In place of calculations or measurements, all entries below give a machine-learned model's estimate of what the named method would yield. Some random noise has been added.

In the case of C at an interstitial site at the interface that Si(111) forms with PtIn₂ (relaxed from COD 9009697) (remark: an idealized interface), the segregation energy (minimum dopant energy over interface sites minus its energy within the semiconductor) from ML-r2SCAN is about -2.3 eV.
At the ML-r2SCAN level, the dopant segregation energy (positive if the dopant prefers the semiconductor interior to every interface site) for the Ta₂B/Si(110) interface with one Ag atom in an interstitial position (remark: an idealized interface) is -1.8 eV.
The predicted segregation energy (final minus initial energy as the dopant leaves the semiconductor interior for the best interface site) for Zn at a site normally held by Si where Mo₃Ga meets Si(111) (remark: an idealized interface), using ML-r2SCAN, is -1.6 eV.
If ML-r2SCAN is used for the B_i defect at the Ge(100) face beneath a layer of a-Ga₂O₃ (remark: an idealized interface; a learned potential made the glass), the resulting segregation energy (negative when the best interface site is more stable than a site inside the semiconductor) is -5.14 eV.
Going by ML-r2SCAN, the solute segregation energy (energy with the dopant at its preferred interface site less that with it in the semiconductor) for substitutional Be on the Si site located at the Si(111)/Sc₅Si₃ boundary (remark: an idealized interface) should be -1.64 eV.
The short answer is that the ML-r2SCAN dopant segregation energy for a substitutional Ge atom located at the Si(100)/WSi₂ (MoSi2 type) boundary (remark: an idealized interface) is about -0.14 eV.
Modelling a substitutional C atom at the plane of contact between ScGe and Si(100) (remark: an idealized interface) with ML-r2SCAN, one finds that the segregation energy (minimum dopant energy over interface sites minus its energy within the semiconductor) is -0.9 eV.
Note that the ML-r2SCAN bulk-to-interface transfer energy (dopant energy at the best interface site minus that in the semiconductor) for As substituting for Ge at the Ge(100) face beneath a layer of V₃Si (A15) (remark: an idealized interface) is -2.0 eV.
For one Sb atom in place of a host Ge atom sitting between the ErAs film and the Ge(110) surface (remark: an idealized interface), we find the ML-r2SCAN interfacial segregation energy (energy at the preferred interface site, taking the semiconductor interior as zero) to be about -1.19 eV.
If you need the interface segregation energy (lowest-energy interface site minus semiconductor bulk site) for the Sc interstitial at the boundary between Ge(110) and a film of TaPd₂ (remark: an idealized interface), ML-r2SCAN gives -3.2 eV.
The value we adopt for the ML-r2SCAN interfacial segregation energy (energy at the preferred interface site, taking the semiconductor interior as zero) of Si at a site normally held by Ge in the interfacial region of a-AlLaO₃/Ge(100) (remark: an idealized interface; a learned potential made the glass) is -1.7 eV.
Density functional theory with ML-r2SCAN puts the interface segregation energy (lowest-energy interface site minus semiconductor bulk site) for one Ti atom in an interstitial position placed at the Sc₃Si₅ (AlB2 type with ordered vacancies)-on-Si(100) interface (remark: an idealized interface) at -1.3 eV.
